ML-DFT-r2SCAN predicts that B1 Ge2 La5 Ni3 Ru3 [No. 51] has a bulk modulus of 88 GPa.
ML-DFT-r2SCAN gives amorphous Mo82Mg18 oxide (remark: a learned potential made the glass) a static dielectric constant of 11.6.
ML-DFT-r2SCAN predicts that Ca5 Cd1 Hf3 Mo3 O21 [No. 163] (at 300 K) has an isotopically pure lattice thermal conductivity of 2.11 W/(m K).
ML-DFT-r2SCAN predicts that Au2 Mg3 Rh1 Y3 [No. 189] has an estimated band gap of 0.00 eV.
ML-DFT-r2SCAN predicts that a neutral As vacancy in Fe3Sn15Sb4As12 [R-3m] (As-rich) has a defect formation energy of 1.00 eV.
ML-r²SCAN+U predicts that a neutral oxygen vacancy defect in O7 P2 Zn3 [No. 36] (O-rich) has a defect formation energy of 4.22 eV.
ML-BEEF-vdW, on RPBE's structures gives the (061) Ba4 H3 Si1 surface [No. 63] an adsorption energy of CO by BEEF-vdW of -1.08 eV.
ML-r²SCAN+rVV10 predicts that CoCH glass (atomic ratio Co:C:H = 5:66:29, mass density 2.076 g cm⁻³) (remark: a learned potential made the glass) has a formation energy of 0.28 eV/atom.
ML-r²SCAN+rVV10 predicts that SiN0.923 glass (mass density 2.236 g cm⁻³) (remark: a learned potential made the glass) has a formation energy of -0.71 eV/atom.
ML-DFT-r2SCAN gives the (0001) surface of Y2Ga7 [P-3m1] a surface energy of 0.76 J/m².
ML-DFT-HSE06 gives Ga3 La1 O3 [No. 147] an estimated band gap of 0.00 eV.
ML-DFT-r2SCAN predicts that Ba15 O48 Pt1 Ti16 [No. 107] has a bulk modulus of 135 GPa.
ML-DFT-HSE06 predicts that the (012) surface of Ca3MgSi4O12 [P1] (from the bulk band edges) has an ionization potential of 8.03 eV.
ML-r²SCAN+rVV10 with HSE06 band edges gives Pr2O2Te(102) (I4/mmm) contacted by MoO2(100) (P4_2/mnm) (remark: this method failed a lab check; 4f levels left out) an electron barrier of 2.34 eV.
ML-r²SCAN+rVV10 with HSE06 band edges predicts that SnO(001) (P4/nmm) contacted by VH2(111) (Fm-3m) (remark: this method failed a lab check) has an electron barrier of -0.23 eV.
ML-r²SCAN+rVV10 gives V(110) on MoSi2(001) (molybdenum disilicide structure) (remark: this method failed a lab check) a work of separation of 4.85 J/m².